These calculated values have been blurred a little, so none is exact

approximate HSE06 predicts that the hydrogen interstitial paired with a carbon substitutional on oxygen in bixbyite In2O3 [Ia-3, #206] has a binding energy for (C_O-H_i)′ from C_O^•• + H_i^• + 4 e⁻ (positive = bound) of 1.23 eV.
approximate HSE06 predicts that a substitutional sulfur atom paired with a substitutional platinum atom in Si has a binding energy for (Pt_Si-S_Si)^× from Pt_Si′ + S_Si^• (positive = bound) of 1.61 eV.